Estimates, from a fitted model

# ML-estimated elastic modulus [GPa]; ML-estimated volume per atom [Å³]; ML-estimated room-temperature thermal conductivity [W/(cm K)]; ML-estimated temperature of fusion [K]; ML-estimated θ_D [kelvin]
BiS0.9O0.1I: 31.9, 29.7, 0.0066, 794, 130
TaO0.752N0.188: 338, 11.80, 0.157, 2396, 390
LaY2TaO7: 205, 13.79, 0.0118, 2480, 460
Dy4.16CoMg0.84: 63, 26.4, 0.0088, 1051, 200
HgP: 58, 22.2, 0.0232, 721, 180
P0.799WN0.141: 311, 13.92, 0.156, 2006, 420
Ho2SiBiPO9: 151, 12.52, 0.0183, 1690, 410
GdO2: 167, 13.23, 0.053, 2426, 400